Estimates for ideal, clean interfaces

ML-predicted r2SCAN+rVV10 gives a film of HfS2(0001) on Rb2HgO2(101) a work of separation of 0.24 J/m².

ML-predicted r2SCAN+rVV10 gives P42/mnm SnO2(110) on Fm-3m LiBr(110) a work of separation of 0.86 J/m².

ML-predicted r2SCAN+rVV10 predicts that a film of TmIn3(100) on Ir3Ge7(110) has a work of separation of 2.38 J/m².

ML-predicted r2SCAN+rVV10 predicts that C2/m TaAs2(20-1) on Pm-3m FeCo(110) has a work of separation of 3.15 J/m².

ML-predicted r2SCAN+rVV10 gives P42/ncm AuBr(001) on P-3m1 SrZn2P2(0001) a work of separation of 0.29 J/m².

ML-predicted r2SCAN+rVV10 gives Fm-3m CoO(100) on Pm-3m BaSnO3(100) a work of separation of 2.55 J/m².

ML-predicted r2SCAN+rVV10 predicts that a film of AlB2(0001) on ZrB12(111) has a work of separation of 4.84 J/m².

ML-predicted r2SCAN+rVV10 predicts that a film of TiH2(101) on YRh2(111) has a work of separation of 2.41 J/m².

ML-predicted r2SCAN+rVV10 gives Fm-3m Cu(111) on Fm-3m Li2Se(110) (remark: this method failed a lab check: work of separation) a work of separation of 0.96 J/m².

ML-predicted r2SCAN+rVV10 predicts that a film of Cu3Al(100) on Ar(110) (remark: this method failed a lab check: work of separation) has a work of separation of 0.17 J/m².

ML-predicted r2SCAN+rVV10 predicts that Pnnm NiSb2(010) on Pm-3m VRh3(110) has a work of separation of 4.03 J/m².

ML-predicted r2SCAN+rVV10 predicts that a film of Ti3InN(100) on Te(10-10) (remark: this method failed a lab check: work of separation) has a work of separation of 2.81 J/m².

ML-predicted r2SCAN+rVV10 gives a film of MnPd(101) on Tc(10-11) a work of separation of 4.04 J/m².

ML-predicted r2SCAN+rVV10 predicts that a film of InSbS3(001) on ZnPdF6(01-12) has a work of separation of 0.31 J/m².

ML-predicted r2SCAN+rVV10 predicts that Immm V3B4(001) on Pna21 ZnCl2(100) (remark: this method failed a lab check: work of separation) has a work of separation of 1.66 J/m².

ML-predicted r2SCAN+rVV10 gives P4/mmm CuAu(001) on Pbam Ru5Si3(010) a work of separation of 3.52 J/m².

ML-predicted r2SCAN+rVV10 predicts that R-3m LaCuO2(01-12) on P-3m1 Tm2O2S(0001) has a work of separation of 1 J/m².

ML-predicted r2SCAN+rVV10 gives a film of RuAl(110) on CdSnAs2(110) (remark: this method failed a lab check: work of separation) a work of separation of 2.47 J/m².

ML-predicted r2SCAN+rVV10 predicts that a film of VIr3(111) on Ti2C(111) has a work of separation of 5.88 J/m².

ML-predicted r2SCAN+rVV10 predicts that a film of Hf(0001) on Al2TiO5(010) (remark: this method failed a lab check: work of separation) has a work of separation of 2.41 J/m².

ML-predicted r2SCAN+rVV10 gives a film of NbRuSb(100) on SrSe(100) a work of separation of 1.26 J/m².

ML-predicted r2SCAN+rVV10 gives a film of Y3Ge4(001) on BaSnO3(100) (remark: this method failed a lab check: work of separation) a work of separation of 2.32 J/m².

ML-predicted r2SCAN+rVV10 gives P-6m2 MoP(10-10) on Cmcm LaRh(111) a work of separation of 2.76 J/m².

ML-predicted r2SCAN+rVV10 predicts that a film of Ta(110) on α-MoB-structured MoB(112) (remark: this method has passed no lab check, and failed one on pairs that react) has a work of separation of 5.08 J/m².

ML-predicted r2SCAN+rVV10 gives a film of Zr3Al3C5(0001) on PmPo(100) a work of separation of 1.4 J/m².

ML-predicted r2SCAN+rVV10 predicts that F-43m BAs(111)A on R-3m NaLuS2(0001) has a work of separation of 0.32 J/m².

ML-predicted r2SCAN+rVV10 predicts that I4/mcm CoSn2(100) on I4/mcm Hf2Ge(112) has a work of separation of 2.94 J/m².

ML-predicted r2SCAN+rVV10 predicts that a film of Fe(110) on Si3N4(0001) (α-silicon nitride type) (remark: this method failed its lab check) has a work of separation of 2.7 J/m².

ML-predicted r2SCAN+rVV10 gives a film of Pd3Sn(110) on Na(111) a work of separation of 1.81 J/m².

ML-predicted r2SCAN+rVV10 predicts that a film of Zr(0001) on wolframite-structured MgWO4(−111) (remark: this method failed a lab check: a work of adhesion's change between two substrates) has a work of separation of 2.86 J/m².

ML-predicted r2SCAN+rVV10 predicts that a film of Pt2B(0001) on Zn2V2O7(111) (remark: this method failed a lab check: work of separation) has a work of separation of 1.26 J/m².

ML-predicted r2SCAN+rVV10 gives a film of CuRhO2(10-14) on GaP(110) a work of separation of 1.56 J/m².